Estimates for ideal, clean interfaces

Within ML-r2SCAN+rVV10, Mo3B2(110) grown on TiRu(100) is found to have an ideal work of separation of 5.89 J/m2. Within ML-r2SCAN+rVV10, B6O(10-11) grown on TlSbTe2(0001) is found to have an ideal work of separation of 1 J/m2. YP(100) grown on LaPb3(100) was studied in ML-r2SCAN+rVV10, where its ideal work of separation equals 1.01 J/m2. Within ML-r2SCAN+rVV10, BaMoO3(110) grown on ZrC(100) is found to have an ideal work of separation of 1.52 J/m2. Within ML-r2SCAN+rVV10, bcc W(100) grown on Mg2Si(111) (remark: this method failed a lab check: work of separation) is found to have an ideal work of separation of 3.23 J/m2. Pnma Fe3C(010) on Fd-3m YNi2(111) was studied in ML-r2SCAN+rVV10, where its ideal work of separation equals 3.55 J/m2. ThOS(001) grown on cubic ZnS(111)A was studied in ML-r2SCAN+rVV10, where its ideal work of separation equals 0.33 J/m2. Within ML-r2SCAN+rVV10, Ir(111) on B-terminated ReB2(0001) (rhenium diboride type) (remark: this method has passed no lab check, and failed one on pairs that react) is found to have an ideal work of separation of 3.25 J/m2. Within ML-r2SCAN+rVV10, Mo2N(001) grown on Sr2TiO4(001) (remark: this method failed a lab check: work of separation) is found to have an ideal work of separation of 1.14 J/m2. Within ML-r2SCAN+rVV10, NdPt2(100) grown on InTe(100) is found to have an ideal work of separation of 1.79 J/m2. Within ML-r2SCAN+rVV10, Rh(100) grown on LaS(100) is found to have an ideal work of separation of 2.85 J/m2. Li(110) on Nb-terminated Nb2AlC(0001) (211 MAX type) was studied in ML-r2SCAN+rVV10 (remark: this method has passed no lab check, and failed one on pairs that react), where its ideal work of separation equals 2.4 J/m2. Within ML-r2SCAN+rVV10, Fm-3m Cu(110) on F-43m ZnS(111)B (remark: this method failed a lab check: work of separation) is found to have an ideal work of separation of 1.62 J/m2. NbPd3(112) grown on Cr2O3(01-12) was studied in ML-r2SCAN+rVV10 (remark: this method failed a lab check: work of separation), where its ideal work of separation equals 2.6 J/m2. Within ML-r2SCAN+rVV10, MgAg(111) grown on VH2(110) is found to have an ideal work of separation of 2.06 J/m2. Pnma BaCu2S2(101) on F-43m AlAs(111)B was studied in ML-r2SCAN+rVV10, where its ideal work of separation equals 1.21 J/m2. Ta3Al2C(100) grown on hexagonal Co(10-11) was studied in ML-r2SCAN+rVV10, where its ideal work of separation equals 4.02 J/m2. Pm-3m TmIn3(111) on Imm2 Cu2SnTe3(101) was studied in ML-r2SCAN+rVV10, where its ideal work of separation equals 1.04 J/m2. Within ML-r2SCAN+rVV10, NbRu(111) grown on Y2BiO2(103) is found to have an ideal work of separation of 2.43 J/m2. Lu(10-11) grown on Zr(10-11) was studied in ML-r2SCAN+rVV10, where its ideal work of separation equals 2.96 J/m2. P21/m Nb2Se3(10-1) on Fm-3m CdO(100) was studied in ML-r2SCAN+rVV10 (remark: this method failed a lab check: work of separation), where its ideal work of separation equals 1 J/m2. Within ML-r2SCAN+rVV10, Ni3Se2(01-12) grown on Mn2Au(110) is found to have an ideal work of separation of 1.72 J/m2. WSi2(101) grown on PtGe2(101) was studied in ML-r2SCAN+rVV10, where its ideal work of separation equals 2.67 J/m2. Within ML-r2SCAN+rVV10, SrMg(110) grown on NbTe2(20-1) is found to have an ideal work of separation of 1.41 J/m2.